Machine-learning estimates, not calculations

HfSiO4 (I41/amd, #141), pair made of a tantalum dopant on a silicon site and hydrogen at an interstitial site by estimated HSE06 => binding energy (positive if they attract) (between neutral defects) 3.79 eV
m-HfO2, pair made of a scandium dopant on a hafnium site and nitrogen at an interstitial site by estimated HSE06 (remark: shallow levels aren't counted) => transition level above valence band (+1/0) 2.31 eV
wurtzite AlN (P63mc, #186), pair made of a lithium dopant on an aluminum site and nickel at an interstitial site by ML-predicted HSE06 (remark: shallow levels aren't counted) => transition level above valence band (+2/+1) 0.07 eV
MgO (Fm-3m, #225), vacancy-assisted diffusion of substitutional chlorine on oxygen sites, rock-salt, 1+ charge state by surrogate r2SCAN => migration barrier 4.63 eV
hexagonal La2O3 (P-3m1, #164), pair made of a tungsten dopant on a lanthanum site and an yttrium dopant on a lanthanum site by surrogate HSE06 (remark: shallow levels aren't counted) => transition level above valence band (0/-1) 4.49 eV
4H-SiC (P63mc), B on Si's site next to interstitial Ni by ML-predicted HSE06 => binding energy (positive if they attract) (B_Si(-1) + Ni_i(0) → B_Si–Ni_i(-1)) 0.74 eV
BAs (F-43m, #216), Ta_i migration, zinc-blende, 1+ charge state by ML-estimated HSE06 => migration barrier 2.61 eV
CaF2 (Fm-3m, #225), vacancy-assisted diffusion of substitutional sulfur on fluorine sites, fluorite-type, neutral charge state by surrogate HSE06 => migration barrier 1.8 eV
C (Fd-3m, #227), pair made of a magnesium substitutional and an antimony substitutional by ML-HSE06 => binding energy (positive if they attract) (Mg_C(0) + Sb_C(+1) → Mg_C–Sb_C(+1)) 4.33 eV
monoclinic ZrO2 (P21/c), Ca on Zr's site next to P on O's site by estimated HSE06 => binding energy (positive if they attract) (Ca_Zr(-2) + P_O(+5) → Ca_Zr–P_O(+3)) 2.77 eV
alpha-SnO (P4/nmm), interstitial Cl next to interstitial N by ML-predicted HSE06 => binding energy (positive if they attract) (Fermi level at the valence band's top) 0.44 eV
diamond-cubic Ge (Fd-3m), Bi on Ge's site next to interstitial Cu by estimated HSE06 => binding energy (positive if they attract) (Bi_Ge(+1) + Cu_i(+1) → Bi_Ge–Cu_i(+2)) -0.32 eV